{"compound": "orthorhombic LaYO3(100)/cubic C(111), fit 2", "method": "ML-r²SCAN+rVV10 with HSE06 band edges", "valence offset (film less substrate) [eV]": -1.6}
{"compound": "tetragonal RbN3(001)/hexagonal ZnS(10-10) [4H polytype]", "method": "ML-r²SCAN+rVV10 with HSE06 band edges", "valence offset (film less substrate) [eV]": -0.6}
{"compound": "I-42d AgGaS2(110) on Fm-3m Cs2SnCl6(110)", "method": "ML-r²SCAN+rVV10 with HSE06 band edges", "valence offset (film less substrate) [eV]": 2.4}
{"compound": "orthorhombic Zn2SnO4(001) [spinel (100)]/cubic Si(100)", "method": "ML-r²SCAN+rVV10 with HSE06 band edges", "valence offset (film less substrate) [eV]": -2.4}
{"compound": "cubic NaCl(110)/cubic SrTiO3(100)", "method": "ML-r²SCAN+rVV10 with HSE06 band edges", "valence offset (film less substrate) [eV]": -0.4}
{"compound": "cubic SrSe(100)/kesterite Cu2ZnSnS4(001)", "method": "ML-r²SCAN+rVV10 with HSE06 band edges", "valence offset (film less substrate) [eV]": -0.6}
{"compound": "tetragonal ZnF2(100)/cuprite Cu2O(110)", "method": "ML-r²SCAN+rVV10 with HSE06 band edges", "valence offset (film less substrate) [eV]": -4.2}
{"compound": "zinc-blende ZnTe(110)/cubic AlAs(110)", "method": "ML-r²SCAN+rVV10 with HSE06 band edges", "valence offset (film less substrate) [eV]": 0.2}
{"compound": "orthorhombic TiP2S6(110)/tetragonal Ga2AsP(112) [zincblende (110)]", "method": "ML-r²SCAN+rVV10 with HSE06 band edges", "valence offset (film less substrate) [eV]": -1.6}
{"compound": "hexagonal Sr3GaN3(0001)/rhombohedral CaPdF6(01-12)", "method": "ML-r²SCAN+rVV10 with HSE06 band edges", "valence offset (film less substrate) [eV]": 3.0}
{"compound": "Fd-3m Si(110) on Fm-3m SnTe(110)", "method": "ML-r²SCAN+rVV10 with HSE06 band edges", "valence offset (film less substrate) [eV]": -0.6}
{"compound": "cubic BaSnO3(100)/orthorhombic TlF3(010)", "method": "ML-r²SCAN+rVV10 with HSE06 band edges", "valence offset (film less substrate) [eV]": 2.6}